| Crystal | Space group | Theory | Result |
|---|---|---|---|
| LiTl3Np3Se8 | R-3m | ML-r2SCAN+rVV10 | n-type DOS effective mass 6.2 m₀ |
| tetragonal ZrHf2In4 | I4/mmm, tetragonal | ML-r²SCAN | width of the photon-energy range with hyperbolic dispersion 0.000 eV |